These calculated values have been blurred a little, so none is exact

Crystal & Space group & System & Functional & Remark & Result \\
\hline
quartz (SiO2) & P3221 & Sn_Si substitutional defect in the first coordination shell of Ge substituting for Si & approximate HSE06 & the host may rearrange around Ge_Si–Sn_Si(-2); a lower state of Ge_Si–Sn_Si(-2) may be missing & transition level above valence band (-1/-2) 6.51 eV \\
hexagonal BN & - & C on B's site next to O on N's site & approximate HSE06 & - & position of the 0/-1 level above the VBM 5.23 eV \\
monoclinic HfO2 & P21/c & nearest-neighbor pair of a Zr atom occupying a Hf site and Ta replacing a Hf atom & approximate HSE06 & - & transition level above valence band (0/-1) 5.1 eV \\
Hf0.5Zr0.5O2 in hafnia's polar orthorhombic form, with Hf and Zr in alternate (001) planes & - & Mg-on-Hf substitution adjacent to Sr occupying one Hf site & approximate HSE06 & the host may rearrange around Mg_Hf–Sr_Hf(-2) & location of ε(-2/-4) above the valence band edge 2.08 eV \\
bixbyite In2O3 & - & nearest-neighbor pair of an oxygen vacancy and a vacancy on the oxygen site & approximate HSE06 & - & (+4/+2) level measured from the valence band maximum 0.79 eV \\
β-Ga2O3 & C2/m & In_Ga-Li_Ga complex & approximate HSE06 & - & thermodynamic charge transition level (0/-1) from the valence band 1.28 eV \\
θ-Al2O3 & - & Hf_Al-Si_Al pair & approximate HSE06 & - & transition level above valence band (0/-1) 6.29 eV \\
4H-SiC & - & nearest-neighbor pair of a N_i interstitial and N at a C site & approximate HSE06 & - & location of ε(+2/+1) above the valence band edge 0.58 eV \\
monoclinic ZrO2 & - & nearest-neighbour pair of Si occupying one Zr site and N substituting for O & approximate HSE06 & N_O–Si_Zr(+5) can rearrange into a lower defect; N_O–Si_Zr(+5) may not be converged; N_O–Si_Zr(+4) has rearranged away from the named sites & transition level above valence band (+5/+4) 1.02 eV \\
wurtzite GaN & - & B_Ga-F_i complex & approximate HSE06 & B_Ga–F_i can rearrange into a lower defect & transition level for 0/-1 relative to the VBM 1.96 eV \\
hexagonal La2O3 & P-3m1 & Y_La-V_La pair & approximate HSE06 & the host may rearrange around Y_La–v_La(-1) & -1/-3 level, VBM-referenced 1.65 eV \\
crystalline InGaZnO4, with Ga and Zn ordered in rows & - & aluminum at a zinc site paired with an oxygen vacancy & approximate HSE06 & - & +3/+1 ionization level above the VBM 2.49 eV \\